Estimated by a model fitted to DFT

{"formula": "monoclinic hafnium dioxide", "sg": "P2₁/c", "case": "calcium–iron defect pair (Ca_Hf–Fe_Hf)", "xc": "surrogate HSE06", "binding energy of the complex for Ca_Hf (q = -2) + Fe_Hf (q = 0) ⇌ (Ca_Hf-Fe_Hf) (q = -2) (isolated defects minus complex) [eV]": 0.45}
{"formula": "gallium(III) antimonide", "case": "magnesium–lithium defect pair (Mg_Ga–Liᵢ)", "xc": "surrogate HSE06", "binding energy of the complex for neutral pair from neutral constituents (isolated defects minus complex) [eV]": 1.06}